Estimates for ideal, clean interfaces

| compound | theory | work of separation [J/m²] |
|---|---|---|
| Pm-3m thallium bromide (100)/F-43m zinc sulfide (110) | ML-predicted r2SCAN+rVV10 | 0.4 |
| P-3m1 Ba5Nb4O15(0001)/R-3m barium orthovanadate (0001) | ML-predicted r2SCAN+rVV10 | 1.53 |
| P6/mmm LaGa2(10-11) on Pm-3m HoRh(110) | ML-predicted r2SCAN+rVV10 | 2.24 |
| P4/mmm NbIr(101)/Pm-3m YPd3(111) | ML-predicted r2SCAN+rVV10 | 4.06 |